Surrogate-model predictions

When a SrS$_2$(001)/hexagonal CdS(10$\bar{1}$0) stack is calculated with estimated r2SCAN+rVV10, the work of separation is 0.7 J/m².
When Pm-3m SmRh(100) on P-3m1 SrZn2P2(0001) is calculated with estimated r2SCAN+rVV10 (remark: this method failed a lab check: work of separation), the work of separation is 2.6 J/m².
We ran estimated r2SCAN+rVV10 on a MgSc$_2$S$_4$(100)/Ga$_4$GeO$_8$(20$\bar{1}$) stack and found that its work of separation is 1.5 J/m².
When a V(110) coating on LaInO$_3$(001) (orthorhombic perovskite structure) is calculated with estimated r2SCAN+rVV10 (remark: this method failed a lab check: a work of adhesion's change between two substrates), the work of separation is 4 J/m².
When a Cu$_2$ZnGeSe$_4$(001)/CaHI(001) stack is calculated with estimated r2SCAN+rVV10, the work of separation is 0.3 J/m².
When Pnma LaInO3(100) on P4/nmm PrOI(001) is calculated with estimated r2SCAN+rVV10, the work of separation is 0.3 J/m².
When a Pb(100)/HfN(100) stack is calculated with estimated r2SCAN+rVV10, the work of separation is 1.3 J/m².
We ran estimated r2SCAN+rVV10 on a Ni$_3$Se$_2$(10$\bar{1}$1)/KNdS$_2$(10$\bar{1}$4) stack (remark: this method failed a lab check: work of separation) and found that its work of separation is 0.8 J/m².
When a W$_2$B(001)/HfSiS(001) stack is calculated with estimated r2SCAN+rVV10, the work of separation is 2.8 J/m².
We ran estimated r2SCAN+rVV10 on a CsCuO(100)/Mg$_2$SiO$_4$(010) stack and found that its work of separation is 1.3 J/m².
We ran estimated r2SCAN+rVV10 on a tetragonal YSi$_2$(103)/Rh$_2$P(100) stack and found that its work of separation is 5.1 J/m².
We ran estimated r2SCAN+rVV10 on Pm-3m HfIr3(111) on Pm-3n V3Ge(111) and found that its work of separation is 5 J/m².
We ran estimated r2SCAN+rVV10 on a Pb(111) coating on WSi-ended W$_5$Si$_3$(110) (W5Si3 structure) (remark: this method has passed no lab check, and failed one on pairs that react) and found that its work of separation is 2.1 J/m².
When a NiGe(001)/CaMg$_2$N$_2$(10$\bar{1}$1) stack is calculated with estimated r2SCAN+rVV10 (remark: this method failed a lab check: work of separation), the work of separation is 1.5 J/m².
When P4/mmm TiAlN2(110) [rock salt (100)] on Cmcm VB(001) is calculated with estimated r2SCAN+rVV10, the work of separation is 3.1 J/m².
When a LaCd(100)/Mo$_2$N(101) stack is calculated with estimated r2SCAN+rVV10, the work of separation is 3.3 J/m².